Surrogate-model predictions for possibly hypothetical materials.

With ML-r²SCAN on a learned potential's paths, we obtain for Cu vacancy diffusion in Pt₃Cu₁₂Au intermetallic in P4/mmm (path: the easiest) an E_mig of 0.8 eV.

Calculations on Znᵢ migration in Pb₂ZnS₃ (lead zinc sulfide) in Pnma (ion charge: 2, path: the easiest) with ML-r²SCAN on a learned potential's paths yield an E_mig of 0.6 eV.

Calculations on O migration by the vacancy mechanism in Sr2GaAlO5 in P63/mmc (charge: -2, path: the easiest) with ML-HSE06 on a learned potential's paths yield an E_mig of 0.6 eV.

Calculations on Rh vacancy diffusion in Rh₂CuIn intermetallic in Fm3̄m (path: the easiest) with ML-r²SCAN on a learned potential's paths yield an E_mig of 1.8 eV.